Surrogate-model predictions for known or invented materials (not simulated directly):

tetragonal BaCa2ScZn [P4/mmm] by ML-r2SCAN → vl 3.8 km/s
triclinic SnBiFeS5 [P-1] by ML-r2SCAN → vl 3.0 km/s
hexagonal La5Ir19Ga12 [P-62m] by ML-r2SCAN → vl 4.6 km/s
ZrTiMo [Imma] by ML-r2SCAN → vl 5.2 km/s
tetragonal Sc2RhPtMg [P4/nmm] by ML-r2SCAN → vl 4.7 km/s
triclinic Ge4H10Cu2Mo2N2 [P-1] by ML-r2SCAN+rVV10 → vl 3.5 km/s
hexagonal LaPt3In2 [P6/mmm] by ML-r2SCAN → vl 4.0 km/s
Ba3Y6Zn4Ag3Pd [P4/mmm] by ML-r2SCAN → vl 3.4 km/s
cubic RuCrZnSn [F-43m] by ML-r2SCAN → vl 5.1 km/s
tetragonal SrCuP [P4/nmm] by ML-r2SCAN+rVV10 → vl 5.0 km/s
tetragonal Ni3Ir [P4/mmm] by ML-r2SCAN → vl 5.5 km/s
Ca7UPo7BrO23 [C2/c] by ML-r2SCAN+rVV10 → vl 4.1 km/s
monoclinic Ni7SnTa16O48 [C2/m] by ML-r2SCAN+U → vl 6.3 km/s
CaGa2 [P63/mmc] by ML-r2SCAN → vl 5.0 km/s
monoclinic La2Au2Zn15 [P2] by ML-r2SCAN → vl 4.1 km/s
orthorhombic EuHo2Te4 [Pnma] by ML-r2SCAN → vl 3.2 km/s
hexagonal La3Y3InGaN2 [P63/mmc] by ML-r2SCAN → vl 4.7 km/s
tetragonal Sc3CuO [P4/mmm] by ML-r2SCAN → vl 6.8 km/s
rhombohedral BaAl2Sb2O7 [R32] by ML-r2SCAN → vl 4.7 km/s
orthorhombic Cs2P2S6 [Immm] by ML-r2SCAN+rVV10 → vl 2.8 km/s
monoclinic CuGe2As5Se7S [Cc] by ML-r2SCAN+rVV10 → vl 2.9 km/s
hexagonal Zr5Al8Ru [P-62m] by ML-r2SCAN → vl 6.7 km/s
rhombohedral SrRaSe2 [R-3m] by ML-r2SCAN+rVV10 → vl 3.7 km/s
CaZr2Ga2 [P4/m] by ML-r2SCAN → vl 5.2 km/s